At the ML-r2SCAN level, MgVS₂ (I-42d) shows a ΔH_f of -1.27 eV per atom.
According to ML-HSE06, ScAgTe₂ (P2/m) has a ΔH_f of -0.96 eV per atom.
At the ML-r²SCAN with HSE06 band edges level, a molybdenum disilicide/N-terminated diamond(001) Schottky junction (remark: this method failed a lab check) shows a Schottky barrier Φ_n of 3.20 eV.
According to ML-r²SCAN+rVV10 with HSE06 band edges, monolayer HfSe2 on Ir(100) (remark: this method failed a lab check) has a Schottky barrier Φ_n of 0.46 eV.